Surrogate-model predictions for known or invented materials.

crystal	space group	functional	remark	result
KNbO3/BiInO3 interface, (001) orientation, at the in-plane lattice constant of SrZrO3	-	an ML model of a dielectric-dependent hybrid + SOC	this method failed a lab check	valence band lineup (first layer measured from the second layer) -0.32 eV
RhBi/Si(111) stack, with interfacial Sn	-	ML-r2SCAN	-	areal energy density of the interface -0.48 J/m^2
Cu2SnTe3(121)/monoclinic Ga2O3(100) stack	-	ML-r²SCAN+rVV10 with HSE06 band edges	this method failed a lab check	n-type barrier height 0.56 eV
NbN(100)/monolayer GeS	-	ML-r²SCAN+rVV10	-	unrelaxed separation energy per unit area 1.68 J/m^2
amorphous B0.7Dy0.3O1.5 on monolayer WSe2	-	ML-r²SCAN with hybrid band edges	a learned potential made the glass; this method failed a lab check; 4f levels left out	conduction band lineup (insulator measured from the semiconductor) 2.40 eV
a-Ta18.2Mg16.7Y2.2O57.9N5	-	ML-r²SCAN with HSE06's shift	a learned potential made the glass; this method failed a lab check	estimated Tauc band gap 4.44 eV
In0.4375Ga0.5625As/AlAs0.6875P0.3125 on GaAs(001)	-	ML-HSE06 + SOC	this method failed a lab check	conduction band lineup (second layer measured from the first layer) 0.30 eV
Na2ZnNiF6	P21/c	ML-r²SCAN+U	-	electron effective mass m* 4.6 m_e